Output of a DFT surrogate (not calculations)

ML-r2SCAN run on CaLaIn₂Ag₄ (R3̄m) finished: inverse volume compressibility = 57 GPa
ML-r2SCAN+rVV10 run on Zn₂AlCr₃Te₈ (R3̄m) finished: inverse volume compressibility = 60 GPa
ML-r2SCAN run on Cr₆AlSn (R3̄) finished: inverse volume compressibility = 80 GPa
ML-r2SCAN+rVV10 run on Ba₂PrInSe₅ (Cmc2₁) finished: inverse volume compressibility = 40 GPa
ML-r2SCAN run on CdFeOS (P6₃mc) finished: inverse volume compressibility = 81 GPa
ML-r2SCAN run on YPtAuCd (F4̄3m) finished: inverse volume compressibility = 117 GPa
ML-r2SCAN run on VW4Nb3 (Immm) finished: inverse volume compressibility = 248 GPa
ML-r2SCAN run on Th₃Sc (Pm3̄m) finished: inverse volume compressibility = 55 GPa
ML-r2SCAN run on Rb₂UCe₄O₁₂ (P2₁) finished: inverse volume compressibility = 91 GPa
ML-r2SCAN run on BaCa₃Zn₂Sn₅ (Pmmm) finished: inverse volume compressibility = 42 GPa
ML-r2SCAN run on La3Rh2Mg9 (Immm) finished: inverse volume compressibility = 47 GPa
ML-r2SCAN+rVV10 run on LaInO₂ (P6₃/mmc) finished: inverse volume compressibility = 71 GPa
ML-r2SCAN run on Al9Mo4Cu (R3m) finished: inverse volume compressibility = 149 GPa
ML-r2SCAN run on NiPd3Au4 (I4/mmm) finished: inverse volume compressibility = 167 GPa
ML-r2SCAN run on Nb4Ir5 (P-3m1) finished: inverse volume compressibility = 284 GPa
ML-r2SCAN run on CdGaAsTe (R3m) finished: inverse volume compressibility = 54 GPa
ML-r2SCAN run on η-Mo₆Co₆C finished: inverse volume compressibility = 253 GPa
ML-r2SCAN run on SrCaNiF6 (P-31c) finished: inverse volume compressibility = 64 GPa
ML-r2SCAN run on Na₂Cu₅Ge₄O₁₄ (P1̄) finished: inverse volume compressibility = 67 GPa
ML-r2SCAN run on UPtSn (P6₃/mmc) finished: inverse volume compressibility = 112 GPa
ML-r2SCAN run on Al6RhAs2 (Pm) finished: inverse volume compressibility = 87 GPa
ML-r2SCAN run on RbPbVSe4 (Pnma) finished: inverse volume compressibility = 21 GPa
ML-r2SCAN run on Sr₂Rh₂As (P6₃/mmc) finished: inverse volume compressibility = 65 GPa
ML-r2SCAN run on Hf3Fe2Cu4Rh3Au6 (P2221) finished: inverse volume compressibility = 176 GPa